crystal, theory, remark, ideal work of separation [J/m2]
CuPd (110) on Co2Si-type Ni2Si (100), ML-r2SCAN+rVV10, this method failed a lab check, 3.48
Ir (001) on MnP-type IrSi (011), ML-r2SCAN+rVV10, this method failed a lab check, 4.52
CuPd(110) on V2C(111) (ζ-Fe2N structure), ML-r2SCAN+rVV10, this method failed a lab check, 3.55
CuPd (110) on thortveitite-type Y2Si2O7 (111), ML-r2SCAN+rVV10, this method failed a lab check, 0.96